Neither calculated nor measured, every value below is a machine-learned model's estimate of what the named method would find. Some random noise has been added.

For the Ir(001)/Fe2P-type Pd2Si(0001) interface with Cl at a dose of 4.6e14 cm^-2 (remark: not checked against measurements), the work of separation at the surrogate r2SCAN level of theory is 0.66 J/m².
The surrogate r2SCAN+rVV10 value of the interfacial work of separation for a layer of Ag(111) on a substrate of rutile-type GeO2(101) with an amount of H equivalent to 1.08 ML sandwiched between them (remark: this method failed a lab check: a work of adhesion's change between two substrates) is 0.83 J/m2.
Surrogate HSE06 puts the pair dissociation energy (energy needed to split the neutral pair into isolated neutral defects) for interstitial Li and an extra Na atom between lattice sites side by side in Ge (Fd-3m) at 0.76 eV.
In the case of O at a site normally held by Se as a nearest neighbour of the H adatom in monolayer MoSe2, the pair binding energy (energy of the isolated neutral defects minus that of the neutral pair) from surrogate HSE06 is 1.1 eV.
For the nearest-neighbour configuration of Cl on the Ge sublattice and one Nb atom in place of a host Ge atom in Ge (Fd-3m) (remark: all defects neutral), surrogate HSE06 gives the pair binding energy as 1.7 eV.
Property: relaxed separation energy per unit area; system: CuZn(110) on ZrN(001) (rock salt structure) with Ti at 0.56 monolayer coverage between them (remark: not checked against measurements); surrogate r2SCAN value: 3.20 J/m².
Estimated pair binding energy (neutral charge states, negative if unbound) for a pair of adjacent defects in SiGe comprising Cr at a site normally held by Si and Cr substituting for Si (surrogate HSE06): 0.4 eV.
Density functional theory with surrogate HSE06 puts the neutral complex binding energy for the nearest-neighbour pair of substitutional C on the N site and one Br atom in place of a host N atom in wurtzite GaN at 3.5 eV.
Our surrogate HSE06 estimate of the pairing energy (isolated neutral defects minus neutral pair, positive if bound) for substitutional H on the O site as a nearest neighbour of an interstitial Zn atom in hexagonal La2O3 is about 2.49 eV.
